Estimates for ideal, clean interfaces

BeO₂H₂ (011) [P2₁2₁2₁]/GaAs (111)B [F4̄3m] interface; ML-r²SCAN+rVV10; work of separation: 0.35 J/m²
Pt₃Sn (111) in contact with β-silicon nitride-structured Si₃N₄ (101̄0); ML-r²SCAN+rVV10 (remark: this method failed its lab check); work of separation: 2.15 J/m²
I4/mcm CuAl2(211) on Fm-3m Rh(111); ML-r²SCAN+rVV10; work of separation: 4.64 J/m²
P-3m1 SrZn2As2(0001) on P-3m1 CaCd2P2(0001); ML-r²SCAN+rVV10; work of separation: 1.34 J/m²
NiGe (001) [Pnma]/SrCO₃ (100) [Pnma] interface; ML-r²SCAN+rVV10 (remark: this method failed a lab check: work of separation); work of separation: 0.64 J/m²
CdS (100) [F4̄3m]/Ba₂PdF₆ (100) [Cmce] interface; ML-r²SCAN+rVV10; work of separation: 0.72 J/m²
Fm-3m Ag(110) on I4/mmm TiAl3(001); ML-r²SCAN+rVV10; work of separation: 2.35 J/m²
LuRh₂ (100) [Fd3̄m]/BaO₂ (001) [I4/mmm] interface; ML-r²SCAN+rVV10 (remark: this method failed a lab check: work of separation); work of separation: 3.14 J/m²